Surrogate-model predictions

When the I4/mmm SrGa4(112)/Pm-3m TiTc(100) interface is calculated with estimated r²SCAN+rVV10, the work of separation is 3.48 J/m². We ran estimated r²SCAN+rVV10 on the P6_3/mmc Cd(0001)/C2/m NbTe2(10-1) interface and found that its work of separation is 0.47 J/m². When the I4/mmm VNi3(001)/R-3m BaSiF6(11-20) interface is calculated with estimated r²SCAN+rVV10 (remark: this method failed a lab check: work of separation), the work of separation is 0.59 J/m². We ran estimated r²SCAN+rVV10 on the Fm-3m TaN(100)/Pmmn Cu3Sn(001) interface and found that its work of separation is 1.72 J/m². We ran estimated r²SCAN+rVV10 on I4/mmm Bi2O2Te(112) on P-6c2 BaTiSi3O9(0001) and found that its work of separation is 0.97 J/m². We ran estimated r²SCAN+rVV10 on the Fd-3m ScNi2(111)/Fd-3m ZrMo2(111) interface and found that its work of separation is 4.84 J/m². When Fm-3m LiBr(110) on Pnma Sb2Se3(101) is calculated with estimated r²SCAN+rVV10, the work of separation is 0.24 J/m². We ran estimated r²SCAN+rVV10 on P4/mmm FePt(101) on C2/c SrSiO3(11-1) (remark: this method failed a lab check: work of separation) and found that its work of separation is 0.77 J/m². When the I4/mmm SrGa4(112)/Fd-3m Ti2C(100) interface is calculated with estimated r²SCAN+rVV10, the work of separation is 2.37 J/m². When the Ama2 Sr2GeSe4(010)/Fm-3m BaF2(110) interface is calculated with estimated r²SCAN+rVV10, the work of separation is 0.57 J/m². When Pm-3m YAg(111) on C2/m HgCdO2(11-1) is calculated with estimated r²SCAN+rVV10 (remark: this method failed a lab check: work of separation), the work of separation is 3.22 J/m². We ran estimated r²SCAN+rVV10 on the P6_3/mmc Co(0001)/F-43m GaSb(100) interface (remark: this method failed a lab check: work of separation) and found that its work of separation is 2.09 J/m². When the Fd-3m YNi2(111)/Pm-3m TbZn(110) interface is calculated with estimated r²SCAN+rVV10, the work of separation is 2.67 J/m². We ran estimated r²SCAN+rVV10 on Pt3Sn(111) in contact with Nb2C(01−12) (anti-CdI2 type) (remark: this method has passed no lab check, and failed one on pairs that react) and found that its work of separation is 3.79 J/m². We ran estimated r²SCAN+rVV10 on the Pnma PtGe(001)/Ibam SiS2(110) interface (remark: this method failed a lab check: work of separation) and found that its work of separation is 0.26 J/m². When I4/mmm Na2HgO2(110) on Pm-3m KMgF3(110) is calculated with estimated r²SCAN+rVV10, the work of separation is 0.54 J/m². We ran estimated r²SCAN+rVV10 on the P2_1/m MoTe2(001)/P6_3/mmc Ti2GaC(0001) interface and found that its work of separation is 2.35 J/m². We ran estimated r²SCAN+rVV10 on the R-3m PtTe(0001)/Pm-3m CuAu3(110) interface and found that its work of separation is 1.27 J/m². When the P4_2/mnm CrO2(110)/P4_2/mnm RuO2(100) interface is calculated with estimated r²SCAN+rVV10, the work of separation is 1.11 J/m². We ran estimated r²SCAN+rVV10 on Al(111) on Pd2Si(11−21) (Fe2P structure) (remark: this method has passed no lab check, and failed one on pairs that react) and found that its work of separation is 2.7 J/m². We ran estimated r²SCAN+rVV10 on the P-3m1 CaCd2P2(0001)/Pnma SrV2O6(100) interface and found that its work of separation is 0.44 J/m². When the P4/nmm WO3(001)/R-3 CaMgC2O6(10-14) interface is calculated with estimated r²SCAN+rVV10, the work of separation is 0.32 J/m². We ran estimated r²SCAN+rVV10 on Re(0001) on Y2Si2O7(111) (thortveitite structure) (remark: this method failed a lab check: a work of adhesion's change between two substrates) and found that its work of separation is 1.01 J/m². When the Pm-3m Ni3Ge(100)/R-3m NaHF2(01-12) interface is calculated with estimated r²SCAN+rVV10 (remark: this method failed a lab check: work of separation), the work of separation is 0.56 J/m². We ran estimated r²SCAN+rVV10 on the P6_3/mmc Ti3Al(0001)/Fm-3m Pd(100) interface and found that its work of separation is 5.39 J/m². When P6222 NbSi2(0001) on Im-3m Na(100) is calculated with estimated r²SCAN+rVV10, the work of separation is 1.1 J/m². When the Pm-3m CoGa(111)/Cmcm InI(010) interface is calculated with estimated r²SCAN+rVV10 (remark: this method failed a lab check: work of separation), the work of separation is 1.6 J/m². We ran estimated r²SCAN+rVV10 on the P6_3/mmc AuSn(10-11)/Pm-3m Ti3AlC(100) interface and found that its work of separation is 2.56 J/m². We ran estimated r²SCAN+rVV10 on the F-43m LuNiSb(100)/P4_2/mnm MgH2(100) interface and found that its work of separation is 1.34 J/m². When the R-3m PdCoO2(0001)/Fd-3m Bi2Ir2O7(110) interface is calculated with estimated r²SCAN+rVV10, the work of separation is 3.17 J/m². We ran estimated r²SCAN+rVV10 on Ir(111) in contact with HfSi2(101) (C49 type) (remark: this method has passed no lab check, and failed one on pairs that react) and found that its work of separation is 4.15 J/m². We ran estimated r²SCAN+rVV10 on the P-3m1 Ta2C(0001)/R-3c TeO3(0001) interface (remark: this method failed a lab check: work of separation) and found that its work of separation is 7.59 J/m².